Machine-learning estimates, not calculations

Crystal  Space group  Case  Method  Remark  (2-/3-) defect level above the top of the valence band [eV]
HfO2  Pca21  Lu on Hf's site next to Ta on Hf's site  ML-HSE06 hybrid DFT  shallow levels aren't counted  5.38